Calculated results with some random noise added

Within approximate HSE06, Sr on Zr's site next to interstitial F in monoclinic ZrO2 in P21/c (remark: Sr_Zr–F_i can rearrange into a lower defect; F_i can rearrange into a lower defect) is found to have an association energy (energy cost of separating the pair) for (Sr(Zr)-F(i))′′′ from Sr(Zr)′′ + F(i)′ of 0.23 eV.
C at the O position complexed with Ti at the Hf position (C(O)–Ti(Hf)) in ordered Hf0.5Zr0.5O2 in Pc (ordered alloy structure) was studied in approximate HSE06, where its (2+/2-) thermodynamic transition level above the valence band edge equals 3.22 eV.
C at the Al position complexed with La at the Al position (C(Al)–La(Al)) in corundum (aluminum oxide) was studied in approximate HSE06 (remark: C_Al–La_Al(-3) has rearranged away from the named sites), where its (2-/3-) thermodynamic transition level above the valence band edge equals 6.53 eV.
Within approximate r2SCAN, interstitial K (K(i)) diffusion in polar orthorhombic hafnia in Pca21 (charge state +1) is found to have a barrier to migration in the [1 0 0] direction of 2.19 eV.
Interstitial Ti (Ti(i)) diffusion in 4H-silicon carbide in P63mc (charge state +2, unpaired electrons: 2) was studied in approximate HSE06, where its energy barrier for migration within the (0 0 1) plane equals 3 eV.
A substitutional C dopant complexed with Cr in an interstitial position (C(Si)–Cr(i)) in diamond cubic silicon was studied in approximate HSE06, where its association energy (energy cost of separating the pair) for EF at midgap equals -0.49 eV.